Surrogate-model predictions for materials that may not exist (not calculations).

With ML-r²SCAN, we obtain for Se₂ZnSiTe₄(110) [Pmc2₁] an ionisation energy of 5.32 eV.
With ML-r²SCAN+rVV10, we obtain for VIrO₄(011) [C2/c] an ionisation energy of 5.97 eV.
With ML-r²SCAN+rVV10, we obtain for a (101) slab of cesium monoantimonide (CsSb) [P2₁/c] an ionisation energy of 2.19 eV.
With ML-r²SCAN, we obtain for KNa₂Sc₃Te₆(022̄1) [R3̄] an ionisation energy of 4.80 eV.